At the ML-DFT-HSE06 level, Cs4RbI5 (Immm) shows an estimated E_gap of 4.9 eV. According to ML-DD-RSH-CAM with spin-orbit coupling, Th4Tl3AgF20 (P21/c) has an estimated E_gap of 7.6 eV. According to ML-DFT-HSE06, MnZnTeS (Cmc21) has an estimated E_gap of 2.8 eV. At the ML-QSGW level, Ba2SrSnO (I4mm) shows an estimated E_gap of 0.4 eV. According to ML-DFT-HSE06, Cs2LiTlBr6 (P4/mcc) has an estimated E_gap of 1.8 eV. According to ML-DFT-HSE06, BaSi2O2N2 (P21/c) has an estimated E_gap of 4.8 eV. According to ML-DFT-HSE06, NiPdO3 (P63mc) has an estimated E_gap of 2.4 eV. According to ML-HSE06 with spin-orbit coupling, CsSnGeSiP3 (P21/c) has an estimated E_gap of 1.8 eV. At the ML-DFT-HSE06 level, Cd2ZrF8 (I-42m) shows an estimated E_gap of 6.8 eV. According to ML-DFT-HSE06, C12H8P8 (P-1) has an estimated E_gap of 2.9 eV. At the ML-HSE06+D3 level, Zr20H18O2N4 (P-1) shows an estimated E_gap of 0.0 eV. According to ML-DFT-HSE06, NaCr2N3 (Cmc21) has an estimated E_gap of 0.6 eV.